Task: estimate the ML-r²SCAN+U result for HfMo3S6 [R-3] (at 300 K).
Answer: median free path ℓ of the phonons that carry heat 80 nm

Task: estimate the ML-r²SCAN result for MnLa4OS6 [P6_3mc, no. 186] (T = 300 K).
Answer: median free path ℓ of the phonons that carry heat 3.20 nm

Task: estimate the ML-r²SCAN result for Sn2CuSr2SbF12 [Cm, no. 8] (T = 300 K).
Answer: median free path ℓ of the phonons that carry heat 6.0 nm

Q: What does ML-r²SCAN+U give for NbMnTeO6 [P4_2nm, no. 102] (T = 300 K)?
A: The median free path ℓ of the phonons that carry heat is 38 nm.

Task: estimate the ML-r²SCAN result for CrScZnS4 [Imma, no. 74] (T = 300 K).
Answer: median free path ℓ of the phonons that carry heat 166 nm

Q: What does ML-r²SCAN give for Tm2S2CN2 [P-3m1, no. 164] (T = 300 K)?
A: The median free path ℓ of the phonons that carry heat is 31.2 nm.

Task: estimate the ML-r²SCAN result for BeZnS2 [I-42d, no. 122] (T = 300 K).
Answer: median free path ℓ of the phonons that carry heat 273 nm

Task: estimate the ML-r²SCAN result for Li3InN2 [Ia-3] (at 300 K).
Answer: median free path ℓ of the phonons that carry heat 71 nm

Task: estimate the ML-r²SCAN+rVV10 result for Al16Ca7Sr14BaAs30 [Cmmm, no. 65] (T = 300 K).
Answer: median free path ℓ of the phonons that carry heat 30.1 nm

Task: estimate the ML-r²SCAN result for AlCo2Nb2P [I-42d, no. 122] (T = 300 K).
Answer: median free path ℓ of the phonons that carry heat 85 nm

Q: What does ML-r²SCAN+rVV10 give for LuCsS2 [R-3m, no. 166] (T = 300 K)?
A: The median free path ℓ of the phonons that carry heat is 25.0 nm.

Q: What does ML-r²SCAN give for LiHSeO3 [P2_12_12_1, no. 19] (T = 300 K)?
A: The median free path ℓ of the phonons that carry heat is 12.4 nm.

Task: estimate the ML-r²SCAN result for BaInSnH [P3m1] (at 300 K).
Answer: median free path ℓ of the phonons that carry heat 33.1 nm

Task: estimate the ML-r²SCAN result for GaMnSi [Pnma, no. 62] (T = 300 K).
Answer: median free path ℓ of the phonons that carry heat 23.1 nm

Q: What does ML-r²SCAN give for Ga2MnSeS3 [P1, no. 1] (T = 300 K)?
A: The median free path ℓ of the phonons that carry heat is 115 nm.

Task: estimate the ML-r²SCAN result for Ca2GeSe4 [Pnma, no. 62] (T = 300 K).
Answer: median free path ℓ of the phonons that carry heat 39 nm

Task: estimate the ML-r²SCAN result for CsHf2(AsO4)3 [R-3c] (at 300 K).
Answer: median free path ℓ of the phonons that carry heat 6.2 nm

Task: estimate the ML-r²SCAN+U result for CaAc4Mn3GeO12 [Pnma] (at 300 K).
Answer: median free path ℓ of the phonons that carry heat 18.6 nm

Q: What does ML-r²SCAN give for UO2F2 [Pnma] (at 300 K)?
A: The median free path ℓ of the phonons that carry heat is 11.3 nm.

Q: What does ML-r²SCAN+U give for MoFeAgO4 [Pnma, no. 62] (T = 300 K)?
A: The median free path ℓ of the phonons that carry heat is 8.4 nm.

Task: estimate the ML-r²SCAN result for SrGeS2 [Pmc2_1, no. 26] (T = 300 K).
Answer: median free path ℓ of the phonons that carry heat 13.3 nm

Task: estimate the ML-r²SCAN+rVV10 result for K2CaMgAs2 [P-4m2] (at 300 K).
Answer: median free path ℓ of the phonons that carry heat 20.2 nm

Q: What does ML-r²SCAN give for SnGe2O6 [P-31m, no. 162] (T = 300 K)?
A: The median free path ℓ of the phonons that carry heat is 84 nm.

Q: What does ML-r²SCAN+rVV10 give for CdBiSe2Br [Pnma, no. 62] (T = 300 K)?
A: The median free path ℓ of the phonons that carry heat is 12.5 nm.

Q: What does ML-r²SCAN give for KSbO3 [R-3, no. 148] (T = 300 K)?
A: The median free path ℓ of the phonons that carry heat is 34.5 nm.

Task: estimate the ML-r²SCAN result for V2ScDyO8 [I-4m2, no. 119] (T = 300 K).
Answer: median free path ℓ of the phonons that carry heat 7.0 nm

Q: What does ML-r²SCAN give for CoCs3O3 [C2/m, no. 12] (T = 300 K)?
A: The median free path ℓ of the phonons that carry heat is 7.0 nm.

Task: estimate the ML-r²SCAN+rVV10 result for GaO [P63/mmc] (at 300 K).
Answer: median free path ℓ of the phonons that carry heat 115 nm

Q: What does ML-r²SCAN+rVV10 give for MgSSn2As4 [I-4] (at 300 K)?
A: The median free path ℓ of the phonons that carry heat is 92 nm.

Q: What does ML-r²SCAN+U give for Mn(AsO3)2 [P21/c] (at 300 K)?
A: The median free path ℓ of the phonons that carry heat is 68 nm.

Task: estimate the ML-r²SCAN result for Ga4Sr3Ba3O12 [Cc, no. 9] (T = 300 K).
Answer: median free path ℓ of the phonons that carry heat 21.9 nm

Q: What does ML-r²SCAN give for In2Se5 [I4/m] (at 300 K)?
A: The median free path ℓ of the phonons that carry heat is 39 nm.